Nb2RuPd in P4/mmm, No. 123 / ML-DFT-r2SCAN / shear modulus μ 71 GPa
NaAu4Al2 in P2_1/c, No. 14, (010) surface plane / ML-DFT-r2SCAN / surface energy γ 0.84 J/m2
Ni5B6O14 in Cmmm, No. 65 / ML-DFT-r2SCAN / estimated band gap 2.12 eV
Cs2Hg3TeS3 in Pna21, (100) surface / ML-r2SCAN+rVV10 / IP 4.52 eV
Y2HfAu6 in C2/m, No. 12, (100) surface plane / ML-DFT-r2SCAN / work function φ 4.18 eV
Ca3Sb2 in P-3m1, No. 164, Sb_{i} diffusion, ion charge: 3, path: the easiest / ML-r2SCAN+rVV10 on a learned potential's paths / activation energy for migration 0.69 eV
Rb3Ca2SbO6 in C2/m, No. 12, rubidium vacancy hopping, ion charge: 2, path: the easiest / ML-r2SCAN on a learned potential's paths / activation energy for migration 0.45 eV
BaMg5As4 in P-3m1, No. 164, chromium on the magnesium site / ML-r2SCAN with HSE06 band edges (remark: further charges may be stable) / trap level Et − Ev (0/-) 0.81 eV
Fe3Zn8 in C2/m, No. 12, (31-2) surface plane / ML-DFT-r2SCAN / work function φ 4.54 eV
Rb2Pd3Se4 in Fddd, No. 70, sulfur on the selenium site, growth conditions giving the lowest defect formation energy / ML-r2SCAN+rVV10 with HSE06 band edges (remark: further charges may be stable) / formation energy for EF in the middle of the band gap 0.03 eV
C11H18YTbO5 in P2_1, No. 4 / ML-r2SCAN+rVV10 / CBM effective mass 5.6 m_e
B-Al-O glass (cation ratio B:Al = 66:34) / ML-DFT-r2SCAN (remark: a learned potential made the glass) / DC dielectric constant 4.78
P4/nmm LaCuOSe(101) on R-3m KTbS2(0001) / ML-r2SCAN+rVV10 (remark: this method failed a lab check) / ideal work of separation (W_sep) 0.57 J/m2
SrS(100) on a TiS3(001) substrate / ML-r2SCAN+rVV10 (remark: this method failed a lab check) / ideal work of separation (W_sep) 0.35 J/m2
Ca2LaYGa2O8 in C2/c, No. 15 / ML-DFT-r2SCAN / bulk modulus K 115 GPa
IrSi(010)–CuZn(110) interface / ML-r2SCAN+rVV10 (remark: this method failed a lab check) / separation work 3.19 J/m2